Mg4Mn6Nb6In2C9 in C2/m, (001) surface by an ML model of the study of adsorption in HSE06 (starting from r²SCAN's structures) → adsorption energy of C by HSE06 4.03 eV